compound & space group & theory & remark & estimated band gap [eV] \\
\hline
hexagonal Hf$_2$OSe & P-62m, hexagonal & ML-GW (G₀W₀@r²SCAN) & - & 0.3 \\
trigonal PbPtTlO$_6$ & P312, trigonal & ML-DFT-HSE06 & - & 0.0 \\
orthorhombic WCsSbO$_6$ & Pbcn, orthorhombic & ML-DFT-HSE06 & - & 4.2 \\
rhombohedral C$_{10}$H$_8$N$_{14}$Zr & R-3, rhombohedral & ML-DFT-HSE06 & - & 3.9 \\
monoclinic WTi$_4$O$_{11}$ & C2/m, monoclinic & ML-DFT-HSE06 & - & 3.2 \\
orthorhombic CdZnK$_2$Te$_3$S$_4$ & Cmcm, orthorhombic & ML-DD-r²SCANH with spin-orbit coupling & - & 1.9 \\
tetragonal Be$_2$PCl & I-42d, tetragonal & ML-DFT-HSE06 & - & 3.2 \\
Li4RaAs2 & R-3m & ML-DFT-HSE06 & - & 1.3 \\
CaWO4 & I41/amd & ML-DFT-HSE06 & - & 6.1 \\
Ca2B6O11 & P4bm & ML-DFT-HSE06 & - & 7.6 \\
tetragonal Sn$_7$Ga$_{14}$MnHo$_6$Te$_9$ & I4/mmm, tetragonal & ML-DFT-HSE06 & 4f levels left out & 0.0 \\
rhombohedral YCl$_3$ & R-3c, rhombohedral & ML-DFT-HSE06 & - & 6.0 \\
monoclinic Al$_6$O$_{10}$ & C2/m, monoclinic & ML-DFT-HSE06 & - & 5.5 \\
K7O2F3 & I4/mmm & ML-DFT-HSE06 & - & 2.4 \\
rhombohedral TaTl$_4$S$_8$ & R-3m, rhombohedral & ML-DFT-HSE06 & - & 0.0 \\
KAlGa2F7 & F-43m & ML-DFT-HSE06 & - & 0.0 \\